formula, space group, method, electron band mass [m₀]
monoclinic Ba4La2Al2Sb4Se17, No. 11, ML-r2SCAN+rVV10, 0.85
SrZn2Se3, Immm, ML-r2SCAN+rVV10, 0.265
Rb3La(PO4)2, Cmc21, ML-r2SCAN, 4.3
monoclinic Mg3Mn6Si2NiP12O48, No. 14, ML-r2SCAN+U, 5.0
monoclinic Pb2SrCl6, No. 12, ML-r2SCAN+rVV10, 0.73
monoclinic ordered K1.5Na0.5PaSe3, No. 12, ML-r2SCAN+rVV10, 17.1
monoclinic LaAc(AlO3)2, No. 15, ML-r2SCAN, 0.51
Ca2Bi2O5, Ima2, ML-r2SCAN, 0.75